ML estimates for real and hypothetical materials:

With ML-r2SCAN+U, we obtain for tetragonal Ag2Co3AlLaF14 (#139) a CBM effective mass of 0.7 m0.
Calculations on rhombohedral Al4Sb3 (#166) with ML-r2SCAN yield a room-temperature resistivity of 21 μΩ-cm.
With ML-r2SCAN+rVV10, we obtain for the 1L-InSe/Tl(10-10) interface an unrelaxed work of adhesion of 0.4 J/m².
With ML-r2SCAN+rVV10, we obtain for triclinic C22H28Bi2I2N4O6 (#2) a modulus of rigidity of 6 GPa.
With ML-r2SCAN+rVV10, we obtain for the (1 0 0) monoclinic In3PdMg surface (#14) an electron work function of 4.1 eV.
With ML-r2SCAN, we obtain for orthorhombic RhPtLiO4 (#74) a CBM effective mass of 0.9 m0.
With an ML model of a dielectric-dependent hybrid + SOC, we obtain for Ba0.5Ca0.5TiO3/BiLuO3 on PrScO3(001) (remark: this method failed a lab check) a valence-band edge of Ba0.5Ca0.5TiO3 above that of BiLuO3 of -0.9 eV.
Calculations on tetragonal barium orthogermanate (#139) (carriers: electrons) with ML-HSE06 with spin-orbit coupling where it matters, over all directions yield a CBM effective mass of 0.4 m0.
With ML-r2SCAN, we obtain for the (0001) trigonal InTiZrN surface (#164) an E_surf of 1.8 J/m².
Calculations on ZnSe/In0.6875Al0.3125P on InP(001) with ML-HSE06 + SOC (remark: this method failed a lab check) yield a valence-band edge of ZnSe above that of In0.6875Al0.3125P of -0.2 eV.
With ML-r2SCAN, we obtain for Co3CuTi4Si2 (P-3m1) a modulus of rigidity of 76 GPa.
With ML-r2SCAN on a learned potential's paths, we obtain for interstitial Ni (Ni_i) diffusion in orthorhombic NiAuSi (#62) (path: the easiest) a migration energy of 0.6 eV.
With ML-DD-RSH-CAM, we obtain for V_H in cubic PtRb2H6 (#225) (remark: further charges may be stable) a (0/-1) charge transition level above the VBM of 5.6 eV.
Calculations on tetragonal RaHBr (#129) with ML-r2SCAN+rVV10 (remark: without LO-TO splitting) yield a highest-frequency Γ mode without LO–TO splitting of 867 cm⁻¹.
With ML-r2SCAN+U, we obtain for monoclinic PtCu2F6 (#15) a plasma energy of 0.9 eV.
Calculations on tetragonal Mn2Ru2Ho (#139) with ML-r2SCAN yield a plasma energy of 2.9 eV.
With ML-r2SCAN+rVV10, we obtain for monoclinic Rb6SbAsSe6 (#12) (temperature: 300) a mean κ_lat at 300 K with no phonon–isotope scattering (r2SCAN phonon BTE) of 0.3 W/m-K.
With ML-r2SCAN, we obtain for monoclinic Au3Ni3Al8Mn6Y4 (#12) an E_form of -0.5 eV per atom.
With ML-r2SCAN, we obtain for orthorhombic ordered Mg0.5Cd0.5Te (#59) a hole effective mass m_p* of 0.5 m0.
With ML-r2SCAN, we obtain for amorphous Ge32Te46S22 (remark: a learned potential made the glass) a static k value of 18.
Calculations on Fm-3m NdSb(100) on P21/c NdCuS2(001) with ML-r2SCAN+rVV10 with HSE06 band edges (remark: this method failed a lab check; 4f levels left out) yield an electron Schottky barrier of 0.7 eV.
With ML-r2SCAN, we obtain for orthorhombic ScHoS3 (#62) (at T = 300 K) an isotope-pure lattice thermal conductivity (LTC) of 1.9 W/m-K.
Calculations on monolayer ZrSe2 on Ir(111) with ML-r2SCAN+rVV10 yield an unrelaxed work of adhesion of 1.4 J/m².
With ML-r2SCAN, we obtain for amorphous SiO2/HfO2 with an oxide layer of 50% Hg and 50% Sr (remark: a learned potential made the glass; this method failed a lab check; the HfO2 is largely crystalline) a V_th shift of -1.07 V.